1. Ba9Y10Zn4W3O37 (No. 4): ML-HSE06 hybrid DFT optical dielectric constant 3.96
2. Mg(ClO3)2·6H2O (No. 14): ML-r2SCAN meta-GGA optical dielectric constant 2.24
3. Sr9CdO2F16 (No. 147): ML-r2SCAN meta-GGA optical dielectric constant 2.31
4. Tl2OsO2F4 (No. 12): ML-r2SCAN meta-GGA optical dielectric constant 4.01
5. Sr4ZrN4 (No. 4): ML-r2SCAN meta-GGA electronic dielectric permittivity εel (r2SCAN meta-GGA) 5.77
6. Ba2MgAlB3O9 (No. 176): ML-r2SCAN meta-GGA electronic dielectric permittivity εel (r2SCAN meta-GGA) 3.08
7. K7LiH2Se2Br6 (No. 2): ML-HSE06 hybrid DFT optical dielectric constant 2.60
8. GaAlTiO5 (No. 229): ML-HSE06 hybrid DFT optical dielectric constant 3.79
9. MgC2O4·3H2O (No. 2): ML-HSE06 hybrid DFT optical dielectric constant 2.22
10. KLaCdTe3 (No. 63): ML-r2SCAN and r2SCAN+rVV10 optical dielectric constant 6.20
11. Li9Mg2InAuSe12S4 (C2/c): ML-r2SCAN meta-GGA electronic dielectric permittivity εel (r2SCAN meta-GGA) 7.12
12. Ag2TiU3O12 (No. 12): ML-HSE06 hybrid DFT optical dielectric constant 4.49
13. Mg7Zn2Cd28GeO38 (No. 186): ML-r2SCAN meta-GGA optical dielectric constant 5.13
14. RbTlCr2O8 (P-3): ML-HSE06 hybrid DFT optical dielectric constant 3.29
15. La2HfTa2Mn2S14 (P-1): ML-HSE06 hybrid DFT optical dielectric constant 9.2
16. lithium nickel vanadate (LiNiVO4) (No. 63): ML-HSE06 hybrid DFT optical dielectric constant 4.05
17. CaV4O6 (No. 11): ML-HSE06 hybrid DFT optical dielectric constant 8.3
18. Cs2PuI2Br4 (No. 1): ML-HSEsol optical dielectric constant 3.46
19. BaAgBiSe3 (No. 11): ML-r2SCAN and r2SCAN+rVV10 optical dielectric constant 8.6
20. ErCo2BiO6 (No. 7): ML-r2SCAN+U and HSE06 optical dielectric constant 6.54
21. SrCa2Mg4Zr2O11 (No. 139): ML-HSE06 hybrid DFT optical dielectric constant 3.52
22. BaCaLa2Sb2P2S12 (No. 2): ML-r2SCAN meta-GGA electronic dielectric permittivity εel (r2SCAN meta-GGA) 5.89
23. Rb2V2Ga3Cu2O15 (No. 100): ML-HSE06 hybrid DFT optical dielectric constant 3.76
24. MgBe4Se5 (No. 4): ML-r2SCAN meta-GGA electronic dielectric permittivity εel (r2SCAN meta-GGA) 5.25
25. BaCaBeS3 (No. 63): ML-r2SCAN meta-GGA optical dielectric constant 4.67
26. Ni3Cl2F4 (No. 189): ML-HSE06 hybrid DFT optical dielectric constant 2.91
27. KRb2Gd3Ti6O18 (I41/a): ML-HSE06, on the structure from r2SCAN high-frequency dielectric constant (HSE06) 4.11
28. barium tartrate (C4H4BaO6) (No. 19): ML-r2SCAN meta-GGA optical dielectric constant 2.65
29. KRbTlBiF6 (No. 5): ML-HSE06 hybrid DFT optical dielectric constant 2.44
30. ZnGa2Te2S2 (P-3c1): ML-r2SCAN meta-GGA optical dielectric constant 7.12
31. ErSI (Pmmn): ML-HSE06 hybrid DFT optical dielectric constant 4.46
32. Ca2ZnCdBiO6 (No. 143): ML-r2SCAN meta-GGA optical dielectric constant 5.26